README: all listed values are machine-learned estimates of what the stated method would give and should not be cited as calculations or measurements. Some random noise has been added.

The ML-estimated r2SCAN+rVV10 result for the interfacial work of separation (both surfaces relaxed, impurity retained by the one that binds it more strongly) of the In(101)/VC(110) interface with 13.1 hydrogen atoms per square nanometre (remark: this method has passed no lab check, and failed one on pairs that react) is about 0.7 J/m^2.
Using ML-estimated r2SCAN+rVV10, we find that the relaxed work of separation (cost per unit area of detaching the film, with the impurity on the more favourable face) for the Rh(111)/MgO(110) stack with 4.8 atoms/nm² of zirconium between the layers (remark: this method failed a lab check: a work of adhesion's change between two substrates) is 3.0 J/m^2.
We report the ML-estimated r2SCAN+rVV10 interfacial work of separation (both surfaces relaxed, impurity retained by the one that binds it more strongly) for the W(110)/Pd₂Si(112̄1) interface after the addition of fluorine at an areal density of 7.5 nm^-2 (remark: this method has passed no lab check, and failed one on pairs that react) as 1.0 J/m^2.
ML-estimated r2SCAN+rVV10 relaxed work of separation (cost per unit area of detaching the film, with the impurity on the more favourable face) for the interface between Pt(111) and rutile-structured GeO₂(101) containing 7.6 boron atoms per square nanometre (remark: this method failed a lab check: a work of adhesion's change between two substrates): 2.2 J/m^2.
System: Re(0001) deposited over fluorine at 2.3 atoms per nm² on Pb-terminated PbTiO₃(100) (remark: not checked against measurements); functional: ML-estimated r2SCAN; relaxed work of separation (cost per unit area of detaching the film, with the impurity on the more favourable face): 0.6 J/m^2.
